vanadium copper iron oxide (V₂CuFeO₆) (#123) was studied in ML-r2SCAN+U, where its predicted band gap equals 0.0 eV.
amorphous Si82Sr18 oxide was studied in ML-DFT-HSE06 (remark: a learned potential made the glass), where its predicted band gap (tail states included) equals 5.4 eV.
An Al monovacancy (VAl) in aluminum nitride (AlN) (#186) was studied in ML-r2SCAN with HSE06 band edges (remark: further charges may be stable), where its E(0/1−) - E_VBM equals 1.8 eV.
Pb2CuBS4 (I-4) (at 300 K) was studied in ML-DFT-r2SCAN, where its κL (isotopically pure) equals 0.7 W m-1 K-1.
ScAg/3C-SiC (001) was studied in ML-r2SCAN with HSE06 band edges (remark: this method failed a lab check), where its n-type SBH equals 0.2 eV.
glassy S₆₇Ge₁₂Ga₁₁Si₁₀ was studied in ML-DFT-HSE06 (remark: a learned potential made the glass), where its predicted electronic band gap ignoring tail states equals 3.0 eV.
Within ML-HSE06 + SOC, Hg0.1875Zn0.25Cd0.4375Mg0.125Te/Zn0.375Cd0.625Te on CdTe(001) (remark: this method failed a lab check) is found to have an Ev(Hg₀.₁₈₇₅Zn₀.₂₅Cd₀.₄₃₇₅Mg₀.₁₂₅Te) - Ev(Zn₀.₃₇₅Cd₀.₆₂₅Te) of 0.0 eV.
Within ML-DFT-r2SCAN, NaClO₂F₂(010) surface (#63) (from the bulk band edges) is found to have a VBM depth below vacuum of 8.1 eV.
Within ML-DFT-r2SCAN, SrMg2ZnSi (I4mm) is found to have a predicted band gap of 0.0 eV.
Within ML-DFT-HSE06, Ba8Ag3Si43 (R32) is found to have a predicted band gap of 0.0 eV.
Within ML-r2SCAN+rVV10, Cu4Sn5Pd4Au (Pmma) is found to have a ΔEf of -0.2 eV per atom.
Within ML-DFT-r2SCAN, LaCuTeS (P21/c) (at 300 K) is found to have a κL (isotopically pure) of 1.7 W m-1 K-1.
Within ML-r2SCAN with HSE06's shift, amorphous As40Sb19Te24S17 (remark: a learned potential made the glass; this method failed a lab check) is found to have a predicted band gap energy by the Tauc method of 0.8 eV.
Within ML-r2SCAN+rVV10, barium zinc chromium telluride (BaZnCrTe₃) (#11) (remark: without LO-TO splitting) is found to have a highest Γ-point phonon frequency of 218 cm-1.
SrMn3O6 (Cc) was studied in ML-r2SCAN+U+rVV10, where its predicted band gap equals 1.2 eV.
Within ML-HSE06 + SOC, Zn0.375Cd0.625Se/Al0.4375Ga0.5625As0.4375Sb0.5625 on InP(001) (remark: this method failed a lab check) is found to have an Ec(Al₀.₄₃₇₅Ga₀.₅₆₂₅As₀.₄₃₇₅Sb₀.₅₆₂₅) - Ec(Zn₀.₃₇₅Cd₀.₆₂₅Se) of 0.9 eV.
Within ML-DFT-r2SCAN, intermetallic YSc₉Zr₂ (#99) is found to have a plasma energy of 2.0 eV.
calcium tin telluride (Ca₅SnTe₆) (#12) was studied in ML-r2SCAN+rVV10, where its modulus of rigidity equals 27 GPa.
CsSc(SeO₃)₂ (#62) was studied in ML-r2SCAN+rVV10, where its compression modulus equals 38 GPa.
Within ML-r2SCAN+D4, NaIn2AlF6 (I-43m) is found to have a modulus of rigidity of 13 GPa.
Within ML-r2SCAN+rVV10, W7RuSe16 (P-6m2) is found to have a predicted band gap of 0.5 eV.
The (0001) facet of silver scandium titanium sulfide (Ag₃Sc₃TiS₈) (#166) (from the bulk band edges) was studied in ML-DFT-r2SCAN, where its VBM depth below vacuum equals 4.6 eV.
Within ML-r2SCAN with HSE06's shift, amorphous Hf70Ti21Ta9 oxide (remark: a learned potential made the glass; this method failed a lab check) is found to have a predicted band gap energy by the Tauc method of 4.3 eV.
Within ML-r2SCAN+rVV10 with HSE06 band edges, a Sm substitutional on Be (SmBe) in beryllium zinc sulfide (BeZnS₂) (#31) (optimal growth conditions for forming the defect) (remark: further charges may be stable) is found to have a formation energy for EF in the middle of the band gap of 2.1 eV.